Properties predicted by machine learning for real and hypothetical materials.

When YPd3/AlN(0001) is calculated with ML-r²SCAN, the interfacial energy is 1.69 J/m2.

When VN on CdZnTe2(001) is calculated with ML-r²SCAN, the interfacial energy is 0.72 J/m2.

We ran ML-r²SCAN on Ti5Sn3/CdZnTe2(001) and found that its interfacial energy is 0.32 J/m2.

When ScRh on GaN(000-1) is calculated with ML-r²SCAN, the interfacial energy is 1.29 J/m2.

When TiC/F-terminated diamond(110) is calculated with ML-r²SCAN, the interfacial energy is -3.79 J/m2.

When RhSi/CdSe(10-10) is calculated with ML-r²SCAN, the interfacial energy is 1.41 J/m2.

When NiGa/Si(100) is calculated with ML-r²SCAN, the interfacial energy is 0.63 J/m2.

We ran ML-r²SCAN on CaSi/InP(100) and found that its interfacial energy is -0.45 J/m2.

We ran ML-r²SCAN on Sc5Pb3/AlGaN2(0001) and found that its interfacial energy is 0.06 J/m2.

We ran ML-r²SCAN on NbPd3 on Si(001), with segregated Bi and found that its interfacial energy is 0.28 J/m2.

We ran ML-r²SCAN on Hf5Ga3/Si(110), with segregated La and found that its interfacial energy is -0.02 J/m2.

We ran ML-r²SCAN on Nb2Se3/β-Ga2O3(001) and found that its interfacial energy is 0.82 J/m2.

When ScAg4/CdS(10-10) is calculated with ML-r²SCAN, the interfacial energy is -0.46 J/m2.

We ran ML-r²SCAN on PdTe on InAlP2(001) and found that its interfacial energy is 0.55 J/m2.

We ran ML-r²SCAN on IrSi on H-terminated diamond(001) and found that its interfacial energy is 2.07 J/m2.

When RhSn/GaN(0001) is calculated with ML-r²SCAN, the interfacial energy is 1.68 J/m2.